Estimated by a model fitted to DFT

bixbyite In2O3, phosphorus substituting for oxygen next to a Zn_In substitution / ML-HSE06 / binding energy of the 0 complex: 1.34 eV